Please note that all values here are machine-learned estimates of the indicated method's results, not actual calculations or measurements. Some random noise has been added.

For the segregation energy for a single In atom replacing Ge at the boundary between Ge (001) and a film of PtIn₂ (relaxed from COD 9009697) (remark: an idealized interface), the ML-DFT (r2SCAN) value is -0.83 eV.
For the bulk-to-interface transfer energy (dopant energy at the best interface site minus that in the semiconductor) of a substitutional Zn atom at the buried interface of Zn (hcp)-covered Si (111) (remark: an idealized interface), ML-DFT (r2SCAN) yields -1.0 eV.
The ML-DFT (r2SCAN) number for the minimum segregation energy (interface minus semiconductor interior, at the most favourable site) of the Hf₂La₂O₇/Si (001) heterointerface hosting substitutional As on the Si site (remark: an idealized interface; a learned potential made the glass) is 0.0 eV.
Turning to Sb occupying one Si site at the interface between ZrPt₃ (relaxed from COD 1522858) and Si (111) (remark: an idealized interface), the ML-DFT (r2SCAN) segregation energy per atom (most stable interface position minus a position inside the semiconductor) amounts to -1.19 eV.
The ML-DFT (r2SCAN) value of the energy of segregation (dopant at the optimal interface site minus dopant in the semiconductor) for a single vanadium interstitial in the interfacial region of Hf/SiGe (001) (remark: an idealized interface) is about -3.1 eV.
Within the ML-DFT (r2SCAN) approximation, the segregation energy (negative when the best interface site is more stable than a site inside the semiconductor) for interstitial Pd at an interface site in the Mo/SiGe (001) stack (remark: an idealized interface) takes the value -2.00 eV.
Modelling a single Te atom replacing Ge in the interfacial region of V₃Si (A15)/Ge (110) (remark: an idealized interface) with ML-DFT (r2SCAN), one finds that the interfacial dopant segregation energy is -2.32 eV.
ML-DFT (r2SCAN) segregation energy (minimum dopant energy over interface sites minus its energy within the semiconductor) for Sb occupying one Si site located at the Si (110)/V₃Ge boundary (remark: an idealized interface): about -0.8 eV.
With the ML-DFT (r2SCAN) functional, the dopant segregation energy for a single Sc interstitial at an interface site in the ZrGe/Si (111) stack (remark: an idealized interface) works out to about -1.33 eV.
Going by ML-DFT (r2SCAN), the bulk-to-interface segregation energy for B on the Si sublattice sitting between the Hf₂Cu film and the Si (001) surface (remark: an idealized interface) should be about -2.01 eV.
For the interface segregation energy (referenced to the dopant inside the semiconductor, negative if the best interface site attracts it) for a single Mn interstitial where Sc₃Si₅ meets Ge (001) (remark: an idealized interface), the ML-DFT (r2SCAN) value is about -3.9 eV.
Density functional theory with ML-DFT (r2SCAN) puts the solute segregation energy (energy with the dopant at its preferred interface site less that with it in the semiconductor) for Ga at a site normally held by Si at the interface of Si (001) with an overlayer of TiIr (remark: an idealized interface) at about -1.2 eV.
The short answer is that the ML-DFT (r2SCAN) solute segregation energy (energy with the dopant at its preferred interface site less that with it in the semiconductor) for Te occupying one Si site at the interface that SiGe (001) forms with TiGe₂ (remark: an idealized interface) is about -1.62 eV.
For the H interstitial at the Al₂Mg₂O₅/Si (001) interface (remark: an idealized interface; a learned potential made the glass), the interfacial segregation energy (energy at the preferred interface site, taking the semiconductor interior as zero) at the ML-DFT (r2SCAN) level of theory is -0.55 eV.
In this work, the energy of segregation (dopant at the optimal interface site minus dopant in the semiconductor) for substitutional Se on the Si site at the Au/Si (111) interface (remark: an idealized interface) at the ML-DFT (r2SCAN) level is about -1.7 eV.
